Surrogate-model predictions

Crystal, Theory, Remark, Work of separation [J/m²]
P63/m LaBr3(10-10) on P63/mmc MoTe2(0001), ML-predicted r²SCAN+rVV10, -, 0.2
P63/mmc CuS(0001) on Pm-3n Nb3Au(111), ML-predicted r²SCAN+rVV10, -, 4.17
Fm-3m Ag(100) on Pm-3m HoHg(100), ML-predicted r²SCAN+rVV10, -, 2.32
Pm-3m YB6(110) on P63/mcm Sc5Si3(10-10), ML-predicted r²SCAN+rVV10, -, 3.81
tetragonal SrGa₄(103) on top of tetragonal Sn(100), ML-predicted r²SCAN+rVV10, -, 1.09
rhombohedral Sb(0001) on top of trigonal SrGeTeO₆(112̄2), ML-predicted r²SCAN+rVV10, this method failed a lab check: work of separation, 0.8
tetragonal Cu₂CdGeSe₄(001) on top of rhombohedral Al₂O₃(0001), ML-predicted r²SCAN+rVV10, -, 0.7
orthorhombic Nb₅B₆(010) on top of tetragonal SnO₂(110), ML-predicted r²SCAN+rVV10, this method failed a lab check: work of separation, 3.42
P6/mmm SrPd5(0001) on I4/mcm Pt3Ge(101), ML-predicted r²SCAN+rVV10, -, 3.52
orthorhombic ZrGe₂(010) on top of chalcopyrite CuInTe₂(001), ML-predicted r²SCAN+rVV10, this method failed a lab check: work of separation, 1.63
orthorhombic MgTe₂O₅(001) on top of monoclinic Cu₂SiS₃(010), ML-predicted r²SCAN+rVV10, -, 0.68
tetragonal FePt(001) on top of fcc Pd(110), ML-predicted r²SCAN+rVV10, -, 4.8
tetragonal CaMoO₄(001) on top of Ruddlesden-Popper Ca₃Ti₂O₇(100), ML-predicted r²SCAN+rVV10, -, 1.25
hexagonal La(0001) on top of hexagonal Co(101̄1), ML-predicted r²SCAN+rVV10, -, 3.37
hexagonal Ti₂GaC(0001) on top of orthorhombic Mo₂C(010), ML-predicted r²SCAN+rVV10, -, 4.83
L12 NbRh₃(100) on top of hexagonal Nb₃S₄(101̄0), ML-predicted r²SCAN+rVV10, -, 2.29
Pm-3m TaIr3(100) on I4/mcm RbN3(001), ML-predicted r²SCAN+rVV10, this method failed a lab check: work of separation, 1.55
cubic ZrIr₃(111) on top of α-BiTaO₄(010), ML-predicted r²SCAN+rVV10, this method failed a lab check: work of separation, 1.59
I4/mmm Ba2ZrS4(001) on Fm-3m Cs2TeBr6(100), ML-predicted r²SCAN+rVV10, -, 0.18
hexagonal TaS₂(0001) on top of α-Ge₃N₄(101̄0), ML-predicted r²SCAN+rVV10, this method failed a lab check: work of separation, 0.65
cubic HfRu(110) on top of CsCl-type ThTe(100), ML-predicted r²SCAN+rVV10, -, 3.42
tetragonal V₃B₂(110) on top of TaN(101̄1) (P6̄m2), ML-predicted r²SCAN+rVV10, -, 5.75
β-W(100) on top of tetragonal ZrO₂(100), ML-predicted r²SCAN+rVV10, this method failed a lab check: work of separation, 2.5
body-centered tetragonal In(110) on top of rhombohedral GaF₃(101̄4), ML-predicted r²SCAN+rVV10, this method failed a lab check: work of separation, 0.52